Machine-learning estimates, not calculations

Task: estimate the surrogate r2SCAN+rVV10 result for a film of ZrN(100) on Li₂AgSb(100) (remark: this method failed a lab check: work of separation).
Answer: separation work 1.49 J m-2